Values estimated by a neural network for materials that may not exist (not simulated directly):

We ran ML-DFT-r2SCAN on Ba3Pt3Ga8 (space group Immm) and found that its absorptive part ε2 of the complex permittivity for 633 nm light is 21.5. We ran ML-DFT-r2SCAN on Ca6TeRuS (space group Fm-3m) and found that its absorptive part ε2 of the complex permittivity for 633 nm light is 8.0. When SrIn9Ga3 (space group C2/m) is calculated with ML-DFT-r2SCAN, the absorptive part ε2 of the complex permittivity for 633 nm light is 24.4. We ran ML-DFT-r2SCAN on CaPtAs2 (space group Pca21) and found that its absorptive part ε2 of the complex permittivity for 633 nm light is 15.1. When SrRu4Ge12 (space group Im-3) is calculated with ML-DFT-r2SCAN, the absorptive part ε2 of the complex permittivity for 633 nm light is 13.8. When Sr3GaSn12 (space group P4/mmm) is calculated with ML-DFT-r2SCAN, the absorptive part ε2 of the complex permittivity for 633 nm light is 21.7. When Hg14ZnGe (space group R-3m) is calculated with ML-DFT-r2SCAN, the absorptive part ε2 of the complex permittivity for 633 nm light is 23.2. When Ce6MgAl2Ni4Ir2 (space group P63/m) is calculated with ML-DFT-r2SCAN, the absorptive part ε2 of the complex permittivity for 633 nm light is 22.5. When Mg2ZnGa (space group P-1) is calculated with ML-DFT-r2SCAN, the absorptive part ε2 of the complex permittivity for 633 nm light is 35.9. We ran ML-DFT-r2SCAN on ScMgRh4Bi2 (space group P4/mmm) and found that its absorptive part ε2 of the complex permittivity for 633 nm light is 19.9. We ran ML-DFT-r2SCAN on Mg2Rh2In (space group P4/mbm) and found that its absorptive part ε2 of the complex permittivity for 633 nm light is 19.6. We ran ML-DFT-r2SCAN on Sr7Ni7Te6As2 (space group P63mc) and found that its absorptive part ε2 of the complex permittivity for 633 nm light is 8.5. We ran ML-DFT-r2SCAN on MgTa4In5 (space group P4/mmm) and found that its absorptive part ε2 of the complex permittivity for 633 nm light is 23.9. We ran ML-DFT-r2SCAN on Sr2Pt3Al9 (space group C2/c) and found that its absorptive part ε2 of the complex permittivity for 633 nm light is 25.1. When Y4PdMoIn2 (space group P2/m) is calculated with ML-DFT-r2SCAN, the absorptive part ε2 of the complex permittivity for 633 nm light is 15.8. We ran ML-r²SCAN+rVV10 on WTeS (space group P21/m) and found that its absorptive part ε2 of the complex permittivity for 633 nm light is 7.6. When Ba2Al6InIrAu6 (space group Cm) is calculated with ML-DFT-r2SCAN, the absorptive part ε2 of the complex permittivity for 633 nm light is 16.3. When Sc6Sn2Sb (space group P-62m) is calculated with ML-DFT-r2SCAN, the absorptive part ε2 of the complex permittivity for 633 nm light is 16.4. When LaYMg2Pt2 (space group P3m1) is calculated with ML-DFT-r2SCAN, the absorptive part ε2 of the complex permittivity for 633 nm light is 14.6. We ran ML-DFT-r2SCAN on Mg2Al3B4 (space group Fmmm) and found that its absorptive part ε2 of the complex permittivity for 633 nm light is 18.3. We ran ML-DFT-r2SCAN on TiMnPt2 (space group P4/mmm) and found that its absorptive part ε2 of the complex permittivity for 633 nm light is 34.4. We ran ML-DFT-r2SCAN on NbZn2Ge (space group P4/mmm) and found that its absorptive part ε2 of the complex permittivity for 633 nm light is 15.4. When SeAuIn6 (space group P4/mmm) is calculated with ML-DFT-r2SCAN, the absorptive part ε2 of the complex permittivity for 633 nm light is 24.9. When CaTiRhGe2 (space group I-4m2) is calculated with ML-DFT-r2SCAN, the absorptive part ε2 of the complex permittivity for 633 nm light is 19.3. We ran ML-DFT-r2SCAN on Sr2IrC (space group I-42d) and found that its absorptive part ε2 of the complex permittivity for 633 nm light is 6.1. We ran ML-DFT-r2SCAN on ZnPd2In4 (space group P4/mmm) and found that its absorptive part ε2 of the complex permittivity for 633 nm light is 16.4. When GaMo3N5 (space group P1) is calculated with ML-DFT-r2SCAN, the absorptive part ε2 of the complex permittivity for 633 nm light is 9.7. When K8Ca18Zn6Cu3Ni (space group Pmm2) is calculated with ML-DFT-r2SCAN, the absorptive part ε2 of the complex permittivity for 633 nm light is 5.4. We ran ML-r²SCAN+rVV10 on Sn3Te2S (space group Immm) and found that its absorptive part ε2 of the complex permittivity for 633 nm light is 46.6. We ran ML-DFT-r2SCAN on Pd2AuGa (space group P4/mbm) and found that its absorptive part ε2 of the complex permittivity for 633 nm light is 20.0. When Sr2Rh12Si7 (space group P-3) is calculated with ML-DFT-r2SCAN, the absorptive part ε2 of the complex permittivity for 633 nm light is 22.6. When Rh4Ag2SnZn (space group Fmmm) is calculated with ML-DFT-r2SCAN, the absorptive part ε2 of the complex permittivity for 633 nm light is 18.0.